Calculated results with some random noise added

- Hf0.5Zr0.5O2 in hafnia's polar orthorhombic form, with Hf and Zr in alternate (001) planes, one W atom in place of a host Hf atom as a nearest neighbour of H at an interstitial site: approximate HSE06 CBM-referenced depth of ε(+1/0) 1.95 eV
- monoclinic HfO2, one N atom in place of a host O atom with the Ca_Hf substitutional defect as its nearest neighbour: approximate HSE06 (remark: the host may rearrange around Ca_Hf–N_O(+4); Ca_Hf–N_O(+4) may not be converged) ε(+4/+3) measured down from the conduction band edge 5.11 eV